Predictions of a model fitted to DFT for possibly hypothetical materials:

* Sc11Bi12AcO36 in P1, no. 1: ML-HSE06 hybrid DFT estimated electronic band gap 3.78 eV
* FeO2H in P-1, no. 2, (110) surface plane, from the bulk band edges: ML-HSE06 hybrid DFT valence band maximum below the vacuum level 7.09 eV
* Cd3BeSe4 in Imm2, no. 44: ML-r2SCAN meta-GGA r2SCAN high-frequency relative permittivity 6.34
* NbTi3Pb2CsO13 in P-1, no. 2: ML-r²SCANh static k value 20.4
* a-As58Ga42: ML-r²SCAN+rVV10 (remark: a learned potential made the glass) formation energy per atom -0.20 eV per atom
* InZnIr4Sc2 in R-3m, no. 166: ML-r2SCAN meta-GGA estimated electronic band gap 0.00 eV
* amorphous In46Zn43Sn11 oxide: ML-r2SCAN meta-GGA (remark: a learned potential made the glass) static dielectric constant ε_0 15.0
* Co64Hf23Mo13 amorphous alloy: ML-r2SCAN meta-GGA (remark: a learned potential made the glass; the modulus is about 15% above a fully relaxed glass's) modulus of elasticity 140 GPa
* amorphous SiO2/HfO2 stack with an oxide layer whose cations are 50% bismuth and 50% calcium: ML-r2SCAN meta-GGA (remark: a learned potential made the glass; this method failed a lab check; the HfO2 is largely crystalline) V_th shift -0.878 V
* ilmenite-type CaSnO3(0001)/CuGaSe2(103) junction, fit 2: ML-r²SCAN+rVV10 with HSE06 band edges valence band offset E_v(CaSnO3) − E_v(CuGaSe2) -1.61 eV
* Mo4Mg3Na2O16 in P1, no. 1: ML-r2SCAN meta-GGA estimated electronic band gap 4.14 eV
* Ga5Tb3O12 garnet: ML-r²SCANh static k value 12.2
* ZrSiFN in P4mm, no. 99: ML-r2SCAN meta-GGA bare plasma frequency ω_pl 3.25 eV
* GaSiCN in Pca21, (010) surface: ML-r2SCAN meta-GGA specific surface energy 2.01 J/m2
* TiHgTeO6 in P-31c, no. 163: ML-r2SCAN meta-GGA hole effective mass m_p* 1.63 mₑ
* RhSi3P3 in P21, (001) surface, from the bulk band edges: ML-HSE06 hybrid DFT valence band maximum below the vacuum level 5.88 eV
* YAg in contact with β-Ga2O3(001): ML-r²SCAN with HSE06 band edges (remark: this method failed a lab check) electron Schottky barrier -0.09 eV
* amorphous Al2O3 with a CuTa metal gate: ML-r2SCAN meta-GGA (remark: a learned potential made the glass; this method failed a lab check) effective work function (EWF) 3.98 eV
* In2As in P-3m1, no. 164, (0001) surface plane: ML-r²SCAN+rVV10 specific surface energy 0.47 J/m2
* Co5O6 in C2/m, (10-1) surface: ML-r2SCAN meta-GGA valence band maximum below the vacuum level 4.67 eV
* NbSc2B4 in Imm2, no. 44: ML-r²SCAN+rVV10 estimated electronic band gap 0.00 eV
* CuZn3O4 in Cmmm, no. 65: ML-r2SCAN meta-GGA (remark: without LO-TO splitting) ω_max(Γ) 550 cm^-1
* InFe3Ir2Pd5 in P-3m1: ML-r2SCAN meta-GGA bulk modulus B 192 GPa
* amorphous Al54Sb26Mo20 oxide: ML-r2SCAN meta-GGA (remark: a learned potential made the glass) formation energy per atom -2.58 eV per atom